A fitted model's guesses for materials that may not exist

formula	symmetry	system	theory	remark	result
Au₅Pd₂Sb (gold palladium antimonide)	#140	-	ML-r2SCAN	-	B_0 140 GPa
UMn₄B (uranium manganese boride)	#6	-	ML-r2SCAN	-	shear modulus 79 GPa
Nb2O5	C2	-	ML-HSE06	-	ε_∞ 5.25
RbZnCuSiTe₇Se	#2	zinc antisite on the copper site (Zn(Cu))	ML-HSE06	further charges may be stable	(+1/0) charge transition level above the VBM 1.15 eV
CoAl7O12	R-3	(07-72) surface	ML-r2SCAN	-	surface energy per unit area 2.16 J/m2
β-Al₀.₂₅Ga₁.₇₅O₃/β-Al₁.₂₅In₀.₂₅Ga₀.₅O₃ grown on β-Al₀.₅In₀.₅GaO₃(−201)	-	-	an ML model of a dielectric-dependent hybrid with spin–orbit coupling	this method failed a lab check	conduction band step from β-Al₀.₂₅Ga₁.₇₅O₃ to β-Al₁.₂₅In₀.₂₅Ga₀.₅O₃ 0.61 eV
CaMg₂Ga₃P₃Se₃	#160	-	ML-r2SCANh	-	ε_∞ 6.59
Be₂GeSiP₄	#82	pair of Ge_Si and Si_Ge antisite defects, charge: 0	ML-r2SCAN	-	energy required to interchange two atoms on nearby lattice sites -0.03 eV
MgZnO₂ (magnesium zinc oxide)	#166	lithium atom occupying a zinc lattice site (Li(Zn)), in the growth that favours it most	ML-r2SCAN with HSE06 band edges	further charges may be stable	formation energy for E_F in the middle of the band gap -0.51 eV
a-SiO₂/(Sc,Sn)O_x/a-HfO₂ (Sc:Sn = 50:50 in the interlayer)	-	-	ML-r2SCAN	a learned potential made the glass; this method failed a lab check; the HfO2 is largely crystalline	Vth change -0.100 V
Hf-Bi-Sn compound Hf₆BiSn₂	#189	-	ML-r2SCAN	-	shear modulus 50 GPa
Mo₂B/β-Ga₂O₃ (010) interface	-	-	ML-r2SCAN with HSE06 band edges	this method failed a lab check	n-SBH 0.46 eV
Al₀.₇₅Ga₀.₂₅Sb/In₀.₀₆₂₅Ga₀.₉₃₇₅Sb grown on In₀.₈₇₅Al₀.₁₂₅As(001)	-	-	ML-HSE06 with spin–orbit coupling	this method failed a lab check	conduction band step from Al₀.₇₅Ga₀.₂₅Sb to In₀.₀₆₂₅Ga₀.₉₃₇₅Sb -0.34 eV
La₂TiO₅ (001)/GaF₃ (01-12) heterojunction, lattice match 2	-	-	ML-r2SCAN+rVV10 with HSE06 band edges	-	valence band step from GaF₃ to La₂TiO₅ 4.37 eV
BiCu/a-HfO₂ interface	-	-	ML-r2SCAN	a learned potential made the glass	unrelaxed work of separation 0.20 J/m2
RbNaCoMnSe₃	#14	selenium-site vacancy (V(Se))	ML-r2SCAN+rVV10 with HSE06 band edges	further charges may be stable	(+1/0) charge transition level above the VBM 0.91 eV
TiIr3	Pm-3m	-	ML-PBEsol with spin–orbit coupling	-	electron-phonon resistivity at 300 K 13.7 μΩ-cm
Nb4CuC3	Fmmm	(130) surface	ML-r2SCAN	-	surface energy per unit area 2.03 J/m2
ClGeSe₃	#162	-	ML-HSE06	-	heat of formation -0.31 eV/atom
La2MnGa4	Amm2	-	ML-r2SCAN	-	heat of formation -0.58 eV/atom
Li₈Ca₅MgGe₄N₁₂	#10	(20-1) slab	ML-r2SCAN	-	ionization energy 3.52 eV
In₀.₅₆₂₅Ga₀.₄₃₇₅As/Zn₀.₄₃₇₅Cd₀.₅₆₂₅S₀.₆₈₇₅Se₀.₃₁₂₅ grown on GaAs(001)	-	-	ML-HSE06 with spin–orbit coupling	this method failed a lab check	conduction band step from In₀.₅₆₂₅Ga₀.₄₃₇₅As to Zn₀.₄₃₇₅Cd₀.₅₆₂₅S₀.₆₈₇₅Se₀.₃₁₂₅ 0.13 eV
Na2In2SeS3	C2	-	ML-r2SCAN+rVV10	-	shear modulus 9.3 GPa
Ba₂Mg₃GeSb₁₀S₂₂	#107	neutral antimony-site vacancy (V(Sb)), Sb-rich	ML-r2SCAN+rVV10	-	ΔE_f 1.79 eV